Machine-learning estimates, not calculations

Q: What does ML-HSE06 give for molybdenum in place of one gallium atom paired with phosphorus substituting for gallium in β-Ga2O3?
A: The binding energy (positive if they attract) (Mo_Ga(0) + P_Ga(0) → Mo_Ga–P_Ga(0)) is 0.24 eV.

Task: estimate the ML-predicted HSE06 result for a complex of a vacancy on the oxygen site and an extra, interstitial cobalt atom in rutile SnO2.
Answer: neutral-state association energy 0.71 eV